Estimates from a network trained on simulations (not first-principles results)

[ML-RPBE] MgScZn2Ni4 [F-43m], (110) surface: adsorption energy of H by RPBE = -0.66 eV
[ML-RPBE] CaRh2B2 [Fddd], (012) surface: adsorption energy of H by RPBE = -0.64 eV